Machine-learning estimates, not calculations

{"compound": "YB2(10-11)/Ba4Sb2O(001)", "method": "ML-predicted r2SCAN+rVV10", "remark": "this method failed a lab check: work of separation", "work of separation [J/m^2]": 1.03}
{"compound": "Pd4S(001)/hexagonal BN(0001)", "method": "ML-predicted r2SCAN+rVV10", "remark": "this method failed a lab check: work of separation", "work of separation [J/m^2]": 0.76}
{"compound": "LaPd3(111)/TaN(11-20) (P-6m2)", "method": "ML-predicted r2SCAN+rVV10", "work of separation [J/m^2]": 3.49}
{"compound": "β-Co(111)/TaB2(10-11)", "method": "ML-predicted r2SCAN+rVV10", "work of separation [J/m^2]": 4.26}
{"compound": "hexagonal CuAlO2(10-10)/ThOTe(001)", "method": "ML-predicted r2SCAN+rVV10", "work of separation [J/m^2]": 0.31}
{"compound": "Cu2O(110)/cubic SrZrO3(110)", "method": "ML-predicted r2SCAN+rVV10", "work of separation [J/m^2]": 1.78}
{"compound": "V3Sn(110)/AlAs(110)", "method": "ML-predicted r2SCAN+rVV10", "remark": "this method failed a lab check: work of separation", "work of separation [J/m^2]": 3.17}
{"compound": "CoSn(0001)/MgB4(001)", "method": "ML-predicted r2SCAN+rVV10", "remark": "this method failed a lab check: work of separation", "work of separation [J/m^2]": 3.61}
{"compound": "P63mc MgTe(10-10) on P63/m AcCl3(10-10)", "method": "ML-predicted r2SCAN+rVV10", "work of separation [J/m^2]": 0.33}
{"compound": "Au(001) on Si-ended Mo3Si(110) (A15 structure)", "method": "ML-predicted r2SCAN+rVV10", "remark": "this method has passed no lab check, and failed one on pairs that react", "work of separation [J/m^2]": 2.62}
{"compound": "P63/mmc Ti2AlC(0001) on Fd-3m TiW(100) [bcc (100)]", "method": "ML-predicted r2SCAN+rVV10", "work of separation [J/m^2]": 3.7}
{"compound": "Sc3InN(110)/FePt(101)", "method": "ML-predicted r2SCAN+rVV10", "work of separation [J/m^2]": 2.61}
{"compound": "I4/mmm Pt2Si(101) on Fm-3m Rb2PtCl6(111)", "method": "ML-predicted r2SCAN+rVV10", "remark": "this method failed a lab check: work of separation", "work of separation [J/m^2]": 0.65}
{"compound": "P3121 BaZnO2(01-12) on Pbam PbZrO3(001)", "method": "ML-predicted r2SCAN+rVV10", "work of separation [J/m^2]": 1.76}
{"compound": "ScB12(110)/ScPtSb(110)", "method": "ML-predicted r2SCAN+rVV10", "remark": "this method failed a lab check: work of separation", "work of separation [J/m^2]": 2.66}
{"compound": "Fm-3m Th(110) on Pm-3n Mo3Ga(110)", "method": "ML-predicted r2SCAN+rVV10", "work of separation [J/m^2]": 3.8}
{"compound": "NiSb(10-11)/CuAl(001)", "method": "ML-predicted r2SCAN+rVV10", "work of separation [J/m^2]": 3.26}
{"compound": "Ti2AlN(0001)/RbDyO2(0001)", "method": "ML-predicted r2SCAN+rVV10", "remark": "this method failed a lab check: work of separation", "work of separation [J/m^2]": 0.4}
{"compound": "ScPd3(110)/TiIr3(110)", "method": "ML-predicted r2SCAN+rVV10", "work of separation [J/m^2]": 5.57}
{"compound": "Ba2ZnN2(101)/Cs2Se3(110)", "method": "ML-predicted r2SCAN+rVV10", "work of separation [J/m^2]": 0.54}
{"compound": "WC(10-10)/TaB(010)", "method": "ML-predicted r2SCAN+rVV10", "work of separation [J/m^2]": 5.67}
{"compound": "TiC(100)/TiAl(001)", "method": "ML-predicted r2SCAN+rVV10", "work of separation [J/m^2]": 4.19}
{"compound": "Ce(111) on ThO2(111) (fluorite structure)", "method": "ML-predicted r2SCAN+rVV10", "remark": "this method failed a lab check: a work of adhesion's change between two substrates", "work of separation [J/m^2]": 1.3}
{"compound": "Ni3Si(110)/V3B2(110)", "method": "ML-predicted r2SCAN+rVV10", "work of separation [J/m^2]": 5.88}
{"compound": "Fd-3m YNi2(111) on R-3c AlF3(10-11)", "method": "ML-predicted r2SCAN+rVV10", "remark": "this method failed a lab check: work of separation", "work of separation [J/m^2]": 1.89}
{"compound": "Y2O3(110)/Lu2WO6(001)", "method": "ML-predicted r2SCAN+rVV10", "work of separation [J/m^2]": 2.67}
{"compound": "Im-3m Nb(110) on P21/c LaVO4(001)", "method": "ML-predicted r2SCAN+rVV10", "remark": "this method failed a lab check: work of separation", "work of separation [J/m^2]": 2.18}
{"compound": "Bi2Te2Se(0001)/PbTi3O7(100)", "method": "ML-predicted r2SCAN+rVV10", "work of separation [J/m^2]": 0.28}
{"compound": "Fd-3m C(111) on F-43m ScPtSb(110)", "method": "ML-predicted r2SCAN+rVV10", "work of separation [J/m^2]": 3.42}
{"compound": "IrSi(101)/TaAs2(10-1)", "method": "ML-predicted r2SCAN+rVV10", "work of separation [J/m^2]": 2.83}
{"compound": "β-Co(110)/Sr3SiO(001)", "method": "ML-predicted r2SCAN+rVV10", "remark": "this method failed a lab check: work of separation", "work of separation [J/m^2]": 1.69}
{"compound": "Ag(111)/AgInSe2(101)", "method": "ML-predicted r2SCAN+rVV10", "remark": "this method failed a lab check: work of separation", "work of separation [J/m^2]": 0.96}